All values below are estimates from a machine-learned model of what the named method would give, not calculations or measurements. Some random noise has been added.

Using ML-predicted HSE06, we find that the pairwise binding energy for SiGe, ordered as zinc blende (the real alloy is random) containing a single Ru interstitial and C at a site normally held by Ge as nearest neighbours (remark: all defects neutral) is about 0.59 eV.
The ML-predicted r2SCAN prediction for the interface segregation energy (referenced to the dopant inside the semiconductor, negative if the best interface site attracts it) of a substitutional Mg atom at the Ge(111) face beneath a layer of NiSi2 (fluorite type) (remark: an idealized interface) is about -0.94 eV.
The table lists the ML-predicted HSE06 binding energy (neutral pair relative to its separate neutral parts, positive if bound) for W at an interstitial site directly beside an interstitial W atom in GaSb (F-43m) as about 1.66 eV.
According to ML-predicted HSE06, the total association energy (energy released when the vacancy and all dopants come together, all species neutral) for a dopant-vacancy complex of composition ZnSV in Si equals about 4.71 eV.
The ML-predicted r2SCAN prediction for the segregation energy of an extra Mn atom between lattice sites placed at the LaSi-on-Ge(001) interface (remark: an idealized interface) is -2.3 eV.
For an interstitial Cr atom at the junction of Cr3Ge and SiGe(001) (remark: an idealized interface), we find the ML-predicted r2SCAN segregation energy to be -3.44 eV.
Evaluating the trapping energy (energy released when the neutral cluster binds one more neutral interstitial) for an interstitial Mn atom bound to a dopant-vacancy complex of composition Sb2V in Si (Fd-3m) with ML-predicted HSE06 gives about 2.78 eV.
Q: What is the ML-predicted r2SCAN relaxed work of separation (impurity left on the energetically preferred surface) for the Sb(0001)/Ni2Si(100) (Co2Si structure) interface after the addition of a sheet density of 1.0e15 Ti atoms per cm² (remark: not checked against measurements)? A: 1.98 J/m2.
Within ML-predicted HSE06, the binding energy (cost of moving the two defects far apart, all species neutral) for a pair of adjacent defects in Si (Fd-3m) comprising vanadium at a site normally held by Si and the Co_i defect comes to 1.2 eV.
We report the ML-predicted HSE06 binding energy (energy released when two neutral defects form a neutral pair) for Ru at an interstitial site with In on the Ga sublattice as its nearest neighbour in GaAs as 0.3 eV.
